Neural-network predictions for materials that may not exist (not first-principles results):

formula  symmetry  theory  ωp [eV]
tetragonal Ti7Fe6Co3Ag3N11  P4/mmm  ML-r2SCAN meta-GGA  2.43
tetragonal SrAl3Ge  I4mm  ML-r2SCAN meta-GGA  5.15